Calculated results with some random noise added

approximate HSE06 predicts that the Ca_La-V_Al complex in rhombohedral LaAlO3 (remark: the host may rearrange around Ca_La–v_Al(+1); a lower state of Ca_La–v_Al(+1) may be missing; the host may rearrange around v_Al(+2); a lower state of v_Al(+2) may be missing) has an equilibrium binding energy at the valence band's top of 0.84 eV.
approximate HSE06 gives F on O moving with a neighbouring V_O [+1] in Y2O3 (bixbyite) an energy barrier for diffusion (excluding formation) (in all three dimensions) of 2.07 eV.
approximate HSE06 predicts that F at an O site beside an Al atom occupying a Hf site in o-HfO2 (Pca21) (remark: the host may rearrange around Al_Hf–F_O(+2)) has a +2/+1 thermodynamic level (from VBM) of 0.87 eV.
approximate HSE06 gives substitutional Mg on the Al sublattice next to Mg in place of one Al atom in theta-Al2O3 (C2/m) a ε(+1/0) above the valence band maximum of 0.52 eV.
approximate HSE06 predicts that Mg on the Ti sublattice adjacent to F occupying one O site in tetragonal SrTiO3 (I4/mcm) (remark: sensitive to the host's soft mode; the perfect host can distort, which the reference lacks; the host may rearrange around Mg_Ti(0)) has a neutral binding energy of 2.46 eV.
approximate HSE06 gives the C vacancy and a vacancy left by a missing C atom side by side in cubic diamond (C) a ε(+2/+1) − E_V of 0.09 eV.
approximate HSE06 predicts that an interstitial O atom next to Mg on the Si sublattice in 4H-SiC (P63mc) has a fixed-charge binding energy (q = +1) of 1.45 eV.
approximate HSE06 predicts that interstitial C paired with Ga at a site normally held by Si at nearest-neighbour distance in silicon has a binding energy of the 0 complex of 0.92 eV.